Rough figures, taken from calculations and perturbed at random.

We report the approximate DFT-r2SCAN migration energy in the (0 0 1) plane for diffusion of Co-site Zn via Co vacancies in hcp Co as 0.9 eV.
For the ΔE<sub>m</sub> for 3D migration for diffusion of Al-site Ca via Al vacancies in zinc-blende AlAs (charge state -4) (remark: The guest and the vacancy have formal charges of one sign, so they may repel, and be kept together only by the definition; In r2SCAN a form with the empty site further from the guest, or the host further rearranged, lies up to 0.1 eV below the lowest compact form; The r2SCAN search in 216 sites also met a path whose top is at only about 1.5 eV), the approximate DFT-HSE06 value is 1.8 eV.
For reference, the approximate DFT-HSE06 ΔE<sub>m</sub> ([0 1 0] direction) for Ti migration by the interstitial mechanism in YF3 (Pnma, orthorhombic, charge +2, unpaired electrons: 2) is about 1.56 eV.
At the approximate DFT-r2SCAN level, the ΔE<sub>m</sub> for 3D migration for Sn<sub>i</sub> migration in zinc-blende InP (charge state 0) is 0.73 eV.
Approximate DFT-r2SCAN puts the ΔE<sub>m</sub> for 3D migration for Mo<sub>i</sub> migration in zinc-blende ZnS (charge state +3, unpaired electrons: 3) at about 1.2 eV.
With exchange and correlation described by approximate DFT-r2SCAN, the ΔE<sub>m</sub> for 3D migration for Pt<sub>i</sub> migration in fluorite-type CaF<sub>2</sub> (charge state +2) is 1.92 eV.
For Al<sub>i</sub> migration in zinc-blende ZnS (charge state +3) (remark: In r2SCAN a form with the displaced host atom further from the guest, or the host further rearranged, lies up to 0.3 eV below the lowest compact form), approximate DFT-r2SCAN gives the ΔE<sub>m</sub> for 3D migration as about 2.2 eV.
[approximate DFT-r2SCAN] The ΔE<sub>m</sub> for 3D migration for H<sub>i</sub> migration in rock-salt TiN is about 0.4 eV.
For S<sub>i</sub> migration in tetragonal SrTiO<sub>3</sub> (charge state 0), we find the approximate DFT-HSE06 ΔE<sub>m</sub> for 3D migration to be 0.41 eV.
The approximate DFT-HSE06 data give the ΔE<sub>m</sub> ([0 0 1] direction) for Be<sub>i</sub> migration in α-quartz SiO<sub>2</sub> (charge state +2) as 0.82 eV.
